Calculated results with some random noise added

Fe on Ga's site next to N on O's site in β-Ga2O3 was studied in approximate HSE06 (remark: the host may rearrange around Fe_Ga–N_O(+4); Fe_Ga–N_O(+4) may not be converged; Fe_Ga–N_O(+2) has rearranged away from the named sites; the host may rearrange around Fe_Ga–N_O(+2)), where its transition level above valence band (+4/+2) equals 0.84 eV.
The Sr_Zr-V_O pair in monoclinic ZrO2 was studied in approximate HSE06, where its association energy for Sr_Zr(-2) + v_O(+1) → Sr_Zr–v_O(-1) equals 1.22 eV.
The Ca_Ga-Ca_Ga complex in wurtzite GaN was studied in approximate HSE06 (remark: the host may rearrange around Ca_Ga–Ca_Ga(+1)), where its transition level above valence band (+1/-1) equals 0.41 eV.
The Zn_Al substitutional defect with Ca occupying one Al site as its nearest neighbour in wurtzite AlN was studied in approximate HSE06, where its ε(+1/0) above the valence band maximum equals 0.34 eV.
Within approximate HSE06, Au replacing a Si atom next to a Li_i interstitial in silicon is found to have a neutral complex dissociation energy of 1.61 eV.
Sn in place of one Ga atom next to a F interstitial in crystalline InGaZnO4, with Ga and Zn ordered in rows was studied in approximate HSE06 (remark: F_i can rearrange into a lower defect), where its binding energy when E_F lies at the conduction band's bottom equals 0.73 eV.
One C atom in place of a host O atom in the first coordination shell of Zr on the Hf sublattice in monoclinic HfO2 was studied in approximate HSE06, where its binding energy in the neutral charge state equals -0.14 eV.
Within approximate HSE06, Be occupying one Ga site in the first coordination shell of Zn occupying one Ga site in zinc-blende GaAs is found to have a binding energy (positive if they attract) (Be_Ga(-1) + Zn_Ga(-1) → Be_Ga–Zn_Ga(-2)) of -0.55 eV.
Diffusing Li interstitials in charge state +1 in BN (zinc-blende) was studied in approximate r2SCAN, where its diffusion barrier (in all three dimensions) equals 2.25 eV.
Within approximate HSE06, the V_O-V_Zn complex in wurtzite ZnO is found to have a neutral binding energy of 3.44 eV.
The nearest-neighbour configuration of the V_La defect and the Ca-on-La substitution in rhombohedral LaAlO3 (space group R-3c) was studied in approximate HSE06 (remark: Ca_La–v_La(-4) may not be converged), where its fixed-charge binding energy for Ca_La(-1) + v_La(-3) → Ca_La–v_La(-4) equals -0.16 eV.
Co in interstitial configuration in the +2 charge state in fluorite CaF2 (unpaired electrons: 3) was studied in approximate r2SCAN (remark: By the program's test, r2SCAN's top is a crossing of two electronic states, and not a smooth saddle), where its migration barrier (in all three dimensions) equals 2.4 eV.
B on C's site next to a vacancy of Si in 3C-SiC was studied in approximate HSE06 (remark: B_C–v_Si(0) can rearrange into a lower defect; v_Si can rearrange into a lower defect), where its binding energy (positive if they attract) (B_C(0) + v_Si(0) → B_C–v_Si(0)) equals 1.61 eV.
A complex of Be substituting for In and an interstitial H atom at nearest-neighbour separation in zinc-blende InP was studied in approximate HSE06, where its binding energy (positive if they attract) (Fermi level at mid-gap) equals 1.01 eV.
The C_O-H_i pair in quartz (SiO2) (space group P3221) was studied in approximate HSE06, where its energy of the +1/0 transition above the valence band top equals 2.12 eV.
Within approximate HSE06, the Cl_O-F_O pair in α-Al2O3 is found to have a thermodynamic charge transition level (+2/0) from the valence band of 6.7 eV.